ML-r2SCAN meta-GGA predicts that In2GeSiP4 in I-4 has an elastic modulus c33 of 107 GPa.

ML-r2SCAN meta-GGA predicts that LiNbO3 (lithium niobium oxide) in R3c has an in-plane electron effective mass m*ab of 2.5 m0.

ML-r2SCAN meta-GGA predicts that Mg3Au4Ge in R-3m has a resistivity × MFP along the best axis of 12 ×10⁻¹⁶ Ω m².

ML-PBEsol+U predicts that Fe3CrO6 (iron chromium oxide) in Ia-3 has a frequency of the strongest IR mode of 438 cm^-1.

ML-r2SCAN+U predicts that Cu2NiO2 in C2/c has an energy of the next same-spin conduction band above the lowest conduction band of 0.2 eV.

ML-r2SCAN meta-GGA predicts that KAlSi3O8 in P-1 has an energy separation between the two lowest conduction bands of 2.0 eV.

ML-r2SCAN+rVV10 gives the Cs-Rb-In-Pb compound Cs4RbInPb8 in R-3m a volume per atom of 44 A^3/atom.

ML-r2SCAN+rVV10 gives C6H7ClO3 in Pnma a total magnetic moment per atom of 0.00 Bohr magnetons per atom.